Machine-learning estimates, not calculations

Task: estimate the ML-estimated r²SCAN+rVV10 result for HfSiS(001)/ScNi2(100).
Answer: work of separation 2.1 J/m²

Task: estimate the ML-estimated r²SCAN+rVV10 result for Cu(110)/CuBSe2(110) (remark: this method failed a lab check: work of separation).
Answer: work of separation 1.3 J/m²

Task: estimate the ML-estimated r²SCAN+rVV10 result for Pb(111) in contact with fluorite-structured CeO2(110) (remark: this method failed a lab check: a work of adhesion's change between two substrates).
Answer: work of separation 0.9 J/m²

Q: What does ML-estimated r²SCAN+rVV10 give for Fm-3m Ni(100) on P213 RhSi(100)?
A: The work of separation is 4.6 J/m².

Task: estimate the ML-estimated r²SCAN+rVV10 result for Pd2B(110)/MgGeN2(010) (remark: this method failed a lab check: work of separation).
Answer: work of separation 1.4 J/m²

Q: What does ML-estimated r²SCAN+rVV10 give for Fm-3m Th(100) on I4/mcm Zr2Ni(110)?
A: The work of separation is 2.7 J/m².

Task: estimate the ML-estimated r²SCAN+rVV10 result for Th(110)/Sr2SnS4(100) (remark: this method failed a lab check: work of separation).
Answer: work of separation 2.1 J/m²

Q: What does ML-estimated r²SCAN+rVV10 give for NbB2(10-11)/CuMnAs(001)?
A: The work of separation is 3.1 J/m².

Task: estimate the ML-estimated r²SCAN+rVV10 result for P4132 Nb3Al2C(100) on R-3 BaSnF6(10-10) (remark: this method failed a lab check: work of separation).
Answer: work of separation 1.9 J/m²

Task: estimate the ML-estimated r²SCAN+rVV10 result for CaAg(111)/Ti2GaC(0001).
Answer: work of separation 2.3 J/m²

Q: What does ML-estimated r²SCAN+rVV10 give for NiSi(011)/CaCN2(11-20) (remark: this method failed a lab check: work of separation)?
A: The work of separation is 1.1 J/m².

Q: What does ML-estimated r²SCAN+rVV10 give for Mg(0001)/Ta2Ni(110)?
A: The work of separation is 2.8 J/m².

Task: estimate the ML-estimated r²SCAN+rVV10 result for P63/mmc Li3P(0001) on P42/mnm GeO2(100).
Answer: work of separation 0.7 J/m²

Q: What does ML-estimated r²SCAN+rVV10 give for FeAl6(001)/MnAl(001)?
A: The work of separation is 3.5 J/m².

Task: estimate the ML-estimated r²SCAN+rVV10 result for Ag(100)/AlN(10-10) (remark: this method failed a lab check: work of separation).
Answer: work of separation 1.5 J/m²

Task: estimate the ML-estimated r²SCAN+rVV10 result for Ir(110)/Pd3B(001).
Answer: work of separation 4.1 J/m²